formula  symmetry  case  functional  remark  result
C₄H₆O₇Sr  P2₁, monoclinic  Sr interstitial (Srᵢ), optimal growth conditions for forming the defect  ML-r2SCAN with HSE06 band edges  further charges may be stable  formation energy with Fermi level in mid gap 4.74 eV
Bi₂OS₂  R3̄m, rhombohedral  Bi-site vacancy (V(Bi)), optimal growth conditions for forming the defect  ML-r2SCAN+rVV10 with HSE06 band edges  further charges may be stable  formation energy with Fermi level in mid gap 1.61 eV
TeO₂  C2, monoclinic  interstitial H atom (Hᵢ)  an ML model of the study of a defect (r2SCAN+rVV10, against HSE06's band edges)  further charges may be stable  defect's formation energy in mid-gap, under the growth that favours it 0.62 eV
Mg₃CdTe₄  P4̄3m, cubic  interstitial H atom (Hᵢ)  an ML model of the study of a defect (r2SCAN+rVV10, against HSE06's band edges)  further charges may be stable  defect's formation energy in mid-gap, under the growth that favours it 2.01 eV
NiSnF₆  R3̄, rhombohedral  Sn-on-Ni antisite defect (Sn(Ni)), optimal growth conditions for forming the defect  ML-r2SCAN with HSE06 band edges  further charges may be stable  formation energy with Fermi level in mid gap 0.32 eV
Mg₃ZnHg₂Se₂S₄  P4̄m2, tetragonal  Mg-on-Zn antisite defect (Mg(Zn)), optimal growth conditions for forming the defect  ML-r2SCAN with HSE06 band edges  further charges may be stable  formation energy with Fermi level in mid gap -0.10 eV
YCuTeS  P2₁/c, monoclinic  Ce at the Y position (Ce(Y)), optimal growth conditions for forming the defect  ML-r2SCAN with HSE06 band edges  further charges may be stable  formation energy with Fermi level in mid gap 0.45 eV
MgHg₂Be₂Se₅  I4̄m2, tetragonal  Be-site vacancy (V(Be)), optimal growth conditions for forming the defect  ML-r2SCAN+rVV10 with HSE06 band edges  further charges may be stable  formation energy with Fermi level in mid gap 0.89 eV
SrLa₂Al₂S₇  I4/mmm, tetragonal  La-on-Sr antisite defect (La(Sr)), optimal growth conditions for forming the defect  ML-r2SCAN with HSE06 band edges  further charges may be stable  formation energy with Fermi level in mid gap -1.02 eV
LaOBr  P4/nmm, tetragonal  La interstitial (Laᵢ), optimal growth conditions for forming the defect  ML-r2SCAN+rVV10 with HSE06 band edges  further charges may be stable  formation energy with Fermi level in mid gap 3.60 eV
Lu₂O₃  Ia3̄, cubic  F at the O position (F(O)), optimal growth conditions for forming the defect  ML-r2SCAN with HSE06 band edges  further charges may be stable  formation energy with Fermi level in mid gap -1.40 eV
Ga₄SnSb₂Te  I4̄2m, tetragonal  interstitial Br atom (Brᵢ)  an ML model of the study of a defect (r2SCAN+rVV10, against HSE06's band edges)  further charges may be stable  defect's formation energy in mid-gap, under the growth that favours it 2.57 eV
Sr2HgO2I2  C2/m  I vacancy, in the growth that favours it most  ML-r2SCAN with HSE06 band edges  further charges may be stable  formation energy with Fermi level in mid gap 0.94 eV
K₂ZnSiS₄  I4̄2m, tetragonal  Zn-on-Si antisite defect (Zn(Si)), optimal growth conditions for forming the defect  ML-r2SCAN with HSE06 band edges  further charges may be stable  formation energy with Fermi level in mid gap 0.75 eV
Ag₂Bi₄Te₇  R3̄m, rhombohedral  C at the Bi position (C(Bi)), optimal growth conditions for forming the defect  ML-r2SCAN+rVV10 with HSE06 band edges  further charges may be stable  formation energy with Fermi level in mid gap 3.04 eV
CaAl₂Si₂O₈  P1̄, triclinic  Nd at the Ca position (Nd(Ca)), optimal growth conditions for forming the defect  ML-r2SCAN with HSE06 band edges  further charges may be stable  formation energy with Fermi level in mid gap -0.77 eV